Estimated by a model fitted to DFT

{"compound": "wurtzite ZnO", "system": "La substituting for Zn paired with a Mn_i interstitial", "method": "ML-predicted HSE06", "defect-pair binding energy for La_Zn(+1) + Mn_i(+3) → La_Zn–Mn_i(+4) [eV]": -1.42}
{"compound": "wurtzite GaN", "system": "nearest-neighbour configuration of B at a site normally held by Ga and one B atom in place of a host Ga atom", "method": "ML-predicted HSE06", "charge-conserving binding energy for B_Ga(0) + B_Ga(0) → B_Ga–B_Ga(0) [eV]": -0.05}
{"compound": "zinc-blende AlAs", "space_group": "F-43m", "system": "first-neighbour pair formed by the B_Al substitutional defect and a single Si atom replacing Al", "method": "ML-HSE06", "binding energy, neutral complex from neutral partners [eV]": -0.01}
{"compound": "bixbyite In2O3", "space_group": "Ia-3", "system": "nearest-neighbor pair of Sn at an In site and substitutional Cu on the In sublattice", "method": "ML-HSE06", "remark": "shallow levels aren't counted", "transition level above valence band (+1/0) [eV]": 0.95}
{"compound": "zinc-blende GaSb", "space_group": "F-43m", "system": "As_Ga-As_Sb pair", "method": "ML-estimated HSE06", "reaction energy gain for As_Ga(+1) + As_Sb(0) → As_Ga–As_Sb(+1) [eV]": 0.11}
{"compound": "CuAu-I ordered InGaAs2", "space_group": "P-4m2", "system": "Ti on the In sublattice paired with N on the As sublattice at nearest-neighbour distance, an ordered alloy", "method": "estimated HSE06", "binding energy with the Fermi level at the conduction band's bottom [eV]": -0.04}
{"compound": "zinc-blende GaAs", "space_group": "F-43m", "system": "Nb on Ga's site next to interstitial Ga", "method": "surrogate HSE06", "binding energy for Nb_Ga(0) + Ga_i(+1) → Nb_Ga–Ga_i(+1) [eV]": 0.75}
{"compound": "Ge", "space_group": "Fd-3m", "system": "Ru in interstitial configuration [0], diamond-cubic", "method": "ML-estimated r2SCAN", "migration barrier [eV]": 0.65}
{"compound": "tetragonal rutile SnO2", "system": "complex of one Zr atom in place of a host Sn atom and Te occupying one O site at nearest-neighbour separation", "method": "estimated HSE06", "fixed-charge binding energy for Te_O(+4) + Zr_Sn(0) → Te_O–Zr_Sn(+4) [eV]": 0.77}
{"compound": "θ-Al2O3", "system": "nearest-neighbor pair of substitutional N on the O sublattice and Be replacing an Al atom", "method": "ML-predicted HSE06", "fixed-charge binding energy for Be_Al(-1) + N_O(-1) → Be_Al–N_O(-2) [eV]": -0.96}
{"compound": "ceria (CeO2)", "space_group": "Fm-3m", "system": "Al in place of one Ce atom next to Se replacing an O atom", "method": "ML-predicted HSE06", "remark": "shallow levels aren't counted", "+1/-1 level, VBM-referenced [eV]": 1.73}
{"compound": "Si2N2O", "space_group": "Cmc21", "system": "Cl_O-Y_Si complex", "method": "ML-estimated HSE06", "energy released by the reaction Cl_O(+1) + Y_Si(+1) → Cl_O–Y_Si(+2) [eV]": 0.66}
{"compound": "4H-SiC", "system": "-1 state of In_i", "method": "surrogate r2SCAN", "activation energy for migration [eV]": 1.92}
{"compound": "Si", "space_group": "Fd-3m", "system": "interstitial gallium diffusion, diamond-cubic, charge -1", "method": "ML-estimated HSE06", "rate-limiting migration barrier [eV]": 0.92}
{"compound": "zinc-blende SiGe", "system": "Pt_Si-Zr_Ge complex, an ordered alloy", "method": "ML-estimated HSE06", "binding energy for E_F pinned at the valence band's top [eV]": 0.5}
{"compound": "wurtzite BeO", "space_group": "P63mc", "system": "F on O's site next to Si on O's site", "method": "surrogate HSE06", "remark": "shallow levels aren't counted", "+1/0 thermodynamic level (from VBM) [eV]": 4.08}
{"compound": "β-Ga2O3", "system": "nearest-neighbor pair of Sn in place of one Ga atom and a N atom occupying an O site", "method": "ML-predicted HSE06", "complex binding energy for total charge +1 [eV]": -0.01}
{"compound": "diamond", "system": "Te_C substitution next to an extra, interstitial Na atom", "method": "ML-HSE06", "remark": "shallow levels aren't counted", "transition level for +2/+1 relative to the VBM [eV]": 2.01}
{"compound": "α-quartz GeO2", "space_group": "P3121", "system": "nearest-neighbor pair of La in place of one Ge atom and La in place of one Ge atom", "method": "ML-predicted HSE06", "remark": "shallow levels aren't counted", "location of ε(0/-1) above the valence band edge [eV]": 2.24}
{"compound": "zinc-blende GaP", "system": "V_P defect in the first coordination shell of Zr at a site normally held by Ga", "method": "ML-estimated HSE06", "remark": "shallow levels aren't counted", "0/-1 level, VBM-referenced [eV]": 1.47}
{"compound": "bulk hexagonal BN", "system": "nearest-neighbor pair of a Cu_i interstitial and Ge at a B site", "method": "ML-HSE06", "remark": "shallow levels aren't counted", "+1/0 charge-state transition energy above the VBM [eV]": 2.23}
{"compound": "Cu2O", "system": "+2 state of Mo_i, cuprite", "method": "ML-estimated r2SCAN", "migration enthalpy [eV]": 0.91}
{"compound": "monoclinic ZrO2", "system": "As on the Zr site beside As at a Zr site", "method": "ML-predicted HSE06", "binding energy (positive if they attract) (between neutral defects) [eV]": 1.25}
{"compound": "Si3N4", "system": "+3 state of interstitially diffusing Ga, β-phase", "method": "surrogate r2SCAN", "migration barrier [eV]": 0.1}
{"compound": "monoclinic HfO2", "system": "first-neighbour pair formed by Li at an interstitial site and an interstitial N atom", "method": "surrogate HSE06", "binding energy (positive if they attract) (between neutral defects) [eV]": 3.49}
{"compound": "zinc-blende ZnSe", "system": "1NN complex of the N_Se substitutional defect with an extra C atom between lattice sites", "method": "surrogate HSE06", "association energy for N_Se(-1) + C_i(+2) → N_Se–C_i(+1) [eV]": 2.78}
{"compound": "crystalline InGaZnO4, with Ga and Zn ordered in rows", "system": "B_In-N_O complex", "method": "estimated HSE06", "remark": "shallow levels aren't counted", "position of the +5/+4 level above the VBM [eV]": 0.57}
{"compound": "zinc-blende CdTe", "system": "B_Cd–V_Cd complex in charge state -1", "method": "ML-predicted r2SCAN", "hopping barrier for long-range diffusion [eV]": 1.93}
{"compound": "rock-salt MgO", "system": "interstitial Be next to a Co_i interstitial", "method": "estimated HSE06", "binding energy of the complex formed via Be_i(0) + Co_i(-1) → Be_i–Co_i(-1) [eV]": 0.73}
{"compound": "hexagonal La2O3", "system": "Y occupying one La site adjacent to an extra Cu atom between lattice sites", "method": "ML-estimated HSE06", "complex binding energy for total charge +3 [eV]": 0.38}
{"compound": "HfSiO4", "space_group": "I41/amd", "system": "Zn on the Hf sublattice directly beside the Zn-on-Si substitution", "method": "ML-predicted HSE06", "complex binding energy for total charge 0 [eV]": 1.11}
{"compound": "WSe2", "space_group": "P63/mmc", "system": "Ti migration by the interstitial mechanism, bulk 2H, charge 0", "method": "surrogate r2SCAN", "hopping barrier for long-range diffusion [eV]": 1.54}